ML-r2SCAN+rVV10 predicts that tetragonal As1 Cd3 Cl1 I2 in P-4m2 (absolute temperature 300 K) has a monoisotopic lattice thermal conductivity of 0.62 W/m-K.
ML-r2SCANh predicts that monoclinic Ir4 Ra1 S8 in C2/m has a static dielectric constant κ of 15.6.
ML-r2SCAN with HSE06 band edges predicts that Ru vacancy in Ti3Ru2O11 in C2/c (remark: further charges may be stable) has a transition level ε(+/0) measured from the VBM of 0.73 eV.
ML-HSE06 predicts that Ni3Al2Te6 in R-3c has a predicted energy gap of 0.75 eV.
ML-r2SCAN predicts that orthorhombic Ba1 C2 O6 Sr1 in Pmc2_1 has a formation energy of -2.44 eV/atom.
ML-r2SCAN+rVV10 predicts that amorphous Si61B30Al9 oxide (remark: a learned potential made the glass) has an E of 52.4 GPa.
ML-r2SCAN gives amorphous Cu51Au19La28P2 (remark: a learned potential made the glass) an energy of formation of -0.34 eV/atom.
ML-r2SCAN predicts that trigonal Pd1 Ru3 Y2 in P3m1 has a plasma frequency ω_p of 3.12 eV.
ML-r2SCAN+rVV10 with HSE06 band edges predicts that TiN(001) on SrHfO3(001) (orthorhombic perovskite structure) has a Schottky barrier to the conduction band of 1.29 eV.
ML-r2SCAN+rVV10 with HSE06 band edges predicts that a Ru(0001)/lithium metasilicate-type Li2SiO3(100) stack has a Schottky barrier to the conduction band of 3.27 eV.
ML-r2SCAN+rVV10 gives ML ZrNCl supported on Cu(111) a work of adhesion W_adh for rigid separation of 0.37 J/m^2.
ML-r2SCAN predicts that the (10-17) surface of Mn3SnBi in R-3m has a vacuum work function of 4.14 eV.
ML-r2SCAN+rVV10 predicts that a pair of Zn_Te and Te_Zn antisite defects in tetragonal Cd1 Se4 Te1 Zn4 in I-4m2 (charge: 0) has an antisite pair formation energy (nearby sites) of 4.56 eV.
ML-r2SCAN gives a-TaZrGaOx (Ta:Zr:Ga = 80:14:6) (remark: a learned potential made the glass) a static dielectric constant of 18.6.
ML-r2SCAN predicts that BP(110) contacted by La3In has a specific interfacial energy of -0.77 J/m^2.
ML-r2SCAN+rVV10 gives Fe(110) on Li3PO4(010) (lithiophosphate structure) (remark: this method failed a lab check) an interface separation energy of 0.74 J/m^2.